Approximate values from a learned model for known or invented materials.

ML-r2SCAN meta-GGA predicts that DyGeMn in P4/nmm, #129 has a resistivity times mean free path along worst axis of 127 ×10⁻¹⁶ Ω m². ML-r2SCAN shifted to the HSE06 gap gives Co$_2$F$_3$ in C2/c, #15 a refractive index at 589 nm of 1.64. ML-r2SCAN+U gives Ba$_4$La$_4$Mn$_2$Ni$_7$O$_{24}$Zn$_2$ in C2/m, #12 a log moment slope with log volume of 0.36. ML-r2SCAN meta-GGA gives Rh$_2$TbTiZn in I$\bar{4}$m2, #119 a resistivity times mean free path of 16.5 ×10⁻¹⁶ Ω m².